Surrogate-model predictions

When the rock-salt NiO(100)/rock-salt KF(100) interface is calculated with ML-r2SCAN+rVV10, the work of separation is 0.44 J/m².
When the hexagonal Ti(0001)/monoclinic NbSb2(20-1) interface is calculated with ML-r2SCAN+rVV10, the work of separation is 3.11 J/m².
When the cubic Fe(100)/bcc Li(100) interface is calculated with ML-r2SCAN+rVV10, the work of separation is 2.19 J/m².
When the tetragonal MoO2(101)/monoclinic Pd7Se2(100) interface is calculated with ML-r2SCAN+rVV10, the work of separation is 1.71 J/m².
When the β-Ta2N(10-10)/orthorhombic Pd7Se4(100) interface is calculated with ML-r2SCAN+rVV10, the work of separation is 3.58 J/m².
We ran ML-r2SCAN+rVV10 on Ir(111) bonded to VSi2(11−21) (C40 type) (remark: this method has passed no lab check, and failed one on pairs that react) and found that its work of separation is 4.86 J/m².
We ran ML-r2SCAN+rVV10 on the hexagonal Ti(0001)/cementite-type Cr3C(010) interface and found that its work of separation is 5.69 J/m².
We ran ML-r2SCAN+rVV10 on the cubic ScAl3(111)/trigonal MgAl2C2(0001) interface (remark: this method failed a lab check: work of separation) and found that its work of separation is 1.67 J/m².
We ran ML-r2SCAN+rVV10 on the tetragonal AgAlSe2(101)/half-Heusler TmNiSb(100) interface and found that its work of separation is 1.41 J/m².
We ran ML-r2SCAN+rVV10 on the cubic MgPd(110)/cubic ScAuSn(110) interface (remark: this method failed a lab check: work of separation) and found that its work of separation is 2.75 J/m².
When the orthorhombic Cu3Sn(100)/C15 NdPt2(111) interface is calculated with ML-r2SCAN+rVV10, the work of separation is 2.76 J/m².
When Fe(110) bonded to GeO2(110) (rutile structure) is calculated with ML-r2SCAN+rVV10 (remark: this method failed a lab check: a work of adhesion's change between two substrates), the work of separation is 1.88 J/m².
When the orthorhombic SrRuO3(010)/cubic Yb(100) interface is calculated with ML-r2SCAN+rVV10, the work of separation is 4.49 J/m².
We ran ML-r2SCAN+rVV10 on the α-MoGe2(001)/hexagonal Zr(10-10) interface and found that its work of separation is 3.99 J/m².
We ran ML-r2SCAN+rVV10 on Pna21 CdP2(110) on I-42d MgSiAs2(100) and found that its work of separation is 1.3 J/m².
We ran ML-r2SCAN+rVV10 on the cubic SrTl(110)/fluorite-type PtIn2(110) interface and found that its work of separation is 1.61 J/m².
We ran ML-r2SCAN+rVV10 on the antifluorite K2Te(110)/trigonal Nd2O2Se(01-11) interface and found that its work of separation is 0.43 J/m².
When the cubic NiMnSb(110)/L12 Ni3Si(110) interface is calculated with ML-r2SCAN+rVV10, the work of separation is 3.71 J/m².
We ran ML-r2SCAN+rVV10 on the fluorite-type NiSi2(111)/orthorhombic NiSi(001) interface and found that its work of separation is 2.51 J/m².
When I4/m Ga2Te5(100) on R-3m RbTmS2(0001) is calculated with ML-r2SCAN+rVV10, the work of separation is 0.34 J/m².
We ran ML-r2SCAN+rVV10 on the orthorhombic ScGe2(021)/bcc Na(110) interface and found that its work of separation is 1.28 J/m².
When the fcc Cu(111)/hexagonal SrCuAs(10-12) interface is calculated with ML-r2SCAN+rVV10 (remark: this method failed a lab check: work of separation), the work of separation is 1.78 J/m².
We ran ML-r2SCAN+rVV10 on the hexagonal AlB2(10-12)/hexagonal Pd2Ge(10-10) interface and found that its work of separation is 2.95 J/m².
We ran ML-r2SCAN+rVV10 on Be(0001) bonded to BN(110) (zinc blende structure) (remark: this method failed its lab check) and found that its work of separation is 1.51 J/m².
When the tetragonal CoPt(101)/orthorhombic LaRh(111) interface is calculated with ML-r2SCAN+rVV10, the work of separation is 3.12 J/m².
We ran ML-r2SCAN+rVV10 on Fm-3m Rh(110) on Pm-3m LaCd(100) and found that its work of separation is 4.73 J/m².
We ran ML-r2SCAN+rVV10 on the B2 YAg(100)/Cu3Au-type PaIr3(100) interface and found that its work of separation is 4.67 J/m².
We ran ML-r2SCAN+rVV10 on the tetragonal AgLaOS(102)/trigonal SrMg2Sb2(0001) interface and found that its work of separation is 1.05 J/m².
We ran ML-r2SCAN+rVV10 on the cubic LaPb3(111)/hexagonal CaAgP(0001) interface (remark: this method failed a lab check: work of separation) and found that its work of separation is 0.85 J/m².
When the tetragonal Ta2B(101)/cubic Ca(110) interface is calculated with ML-r2SCAN+rVV10, the work of separation is 2.2 J/m².
When the C15 ScNi2(111)/orthorhombic Ru5Si3(100) interface is calculated with ML-r2SCAN+rVV10, the work of separation is 4.64 J/m².
We ran ML-r2SCAN+rVV10 on Pb(001) bonded to Ti-terminated Ti2GaC(0001) (211 MAX type) (remark: this method has passed no lab check, and failed one on pairs that react) and found that its work of separation is 2.59 J/m².